Approximate values from a learned model for possibly hypothetical materials.

Calculations on Al2GaIn2Mg (Ibam) with ML-DFT (r2SCAN) yield an E_form of 0.1 eV atom⁻¹.

Calculations on Cd2Al6BeS12 (Cmcm) with ML-DFT (r2SCAN) yield an electron band mass of 0.5 m0.

With ML-r²SCAN+rVV10 with HSE06 band edges, we obtain for the Tl(0001)–ML antimonene interface (remark: this method failed a lab check) an electron barrier height of 0.6 eV.

With ML-r²SCAN+rVV10, we obtain for amorphous Lu37Ir34C29 at 2.502 g/cm³ (remark: a learned potential made the glass) a formation energy per atom (E_form) of -0.5 eV atom⁻¹.